Approximate values from a learned model for possibly hypothetical materials:

[ML-DFT-r2SCAN] Ba2Au3Ga4Sn (space group P-4m2, No. 115): plasma frequency ω_p = 4.27 eV
[ML-r2SCAN+rVV10] NaLaSe2 (space group P6_422, No. 181): average LTC at 300 K excluding isotope scattering, from r2SCAN Boltzmann transport calculations = 1.92 W/m-K
[ML-r2SCAN+rVV10] C8H16Au2N8Ga (space group C2/m): predicted band gap = 2.40 eV
[ML-r2SCAN+rVV10] LaGeI bilayer (remark: this method failed a lab check): energy per unit area required to separate the layers = 0.230 J/m2
[ML-HSE06 + SOC] junction between Si0.75Ge0.25 and Si0.96875Ge0.03125 on Ge0.9Sn0.1(001) (remark: this method failed a lab check): valence band offset ΔE_v (positive if lower in Si0.96875Ge0.03125) = 0.08 eV
[ML-r2SCAN+U] Mg2TiGa2O8 (space group C2/c, No. 15): effective mass of holes = 4.4 mₑ
[ML-DFT-r2SCAN] La2Mg3Zn18Pd15 (space group Immm, No. 71): plasma energy ħω_p (r2SCAN) = 4.00 eV
[ML-HSE06 + SOC] junction between MgS0.375Se0.625 and MgS0.75Te0.25 on InP(001) (remark: this method failed a lab check): conduction band offset ΔE_c (positive if lower in MgS0.375Se0.625) = 0.12 eV